Estimates for ideal, clean interfaces

Compound	Theory	Remark	Interface separation energy [J m-2]
AlB2-type yttrium disilicide (10-11)/orthorhombic calcium zirconate (100) interface	ML-estimated r2SCAN+rVV10	this method failed a lab check: work of separation	1.5
P63/mmc Nd(0001) on Pm-3m NiAl(111)	ML-estimated r2SCAN+rVV10	-	3.23
cubic Laves phase YNi2(110)/A15 Nb3Au(110) interface	ML-estimated r2SCAN+rVV10	-	4.65
I4/mmm MoSi2(110) on Pm-3n Nb3Sn(111)	ML-estimated r2SCAN+rVV10	-	4.13
Fm-3m HfN(100) on P-3m1 SrMg2As2(0001)	ML-estimated r2SCAN+rVV10	this method failed a lab check: work of separation	1
tetragonal Cr5B3(101)/cubic zinc selenide (110) interface	ML-estimated r2SCAN+rVV10	this method failed a lab check: work of separation	2.11
orthorhombic FeAl6(111)/L10 NbIr(101) interface	ML-estimated r2SCAN+rVV10	-	3.89
hexagonal lanthanum fluoride selenide (10-10)/tetragonal neodymium oxybromide (001) interface	ML-estimated r2SCAN+rVV10	-	0.5
P4/mmm TiAlN2(001) [rock salt (100)] on P4/nmm SrHCl(001)	ML-estimated r2SCAN+rVV10	this method failed a lab check: work of separation	0.63
orthorhombic Pd3B(001)/tetragonal HgCdTe2(100) [zincblende (110)] interface	ML-estimated r2SCAN+rVV10	this method failed a lab check: work of separation	1.31
bcc molybdenum(110)/hexagonal zinc(0001) interface	ML-estimated r2SCAN+rVV10	-	3.11
orthorhombic Cu2SnTe3(121)/hexagonal hafnium(10-11) interface	ML-estimated r2SCAN+rVV10	-	2.67
I4/mcm V5Si3(100) on I4/mmm TaNi2(001)	ML-estimated r2SCAN+rVV10	-	4.6
C2/m Hf2Te(001) on Fm-3m VN(100)	ML-estimated r2SCAN+rVV10	-	1.5
orthorhombic AuSn4(110)/rhombohedral trinickel diselenide (10-11) interface	ML-estimated r2SCAN+rVV10	-	0.91
I4/mmm Ca4Sb2O(001) on F-43m CdTe(110)	ML-estimated r2SCAN+rVV10	-	0.37
F-43m BeSe(110) on P-31m BaSb2O6(10-12)	ML-estimated r2SCAN+rVV10	-	1.05
tetragonal niobium phosphide (001)/hexagonal hafnium(10-11) interface	ML-estimated r2SCAN+rVV10	-	4.32
orthorhombic calcium orthostannate (101)/orthorhombic red lead (100) interface	ML-estimated r2SCAN+rVV10	-	0.99
Cmcm Hf3AlN(001) on Pm-3n V3Si(111)	ML-estimated r2SCAN+rVV10	-	4.06
tetragonal Nb3Si2(100)/trigonal Ti6O(10-10) interface	ML-estimated r2SCAN+rVV10	-	4.31
C49 zirconium disilicide (010)/rhombohedral alumina(01-12) interface	ML-estimated r2SCAN+rVV10	this method failed a lab check: work of separation	1.44
Pm-3n Nb3Ge(111) on Pmn21 Cu2ZnSiS4(010)	ML-estimated r2SCAN+rVV10	this method failed a lab check: work of separation	2.04
P-3m1 La2O2S(0001) on R-3m Ge4As2Te7(0001)	ML-estimated r2SCAN+rVV10	-	0.48